Regarding RbAl3Br10, its ML-estimated high-frequency dielectric constant is 2.92.

Regarding Se12Fe3SnAg11, its ML-estimated high-frequency dielectric constant is 8.2.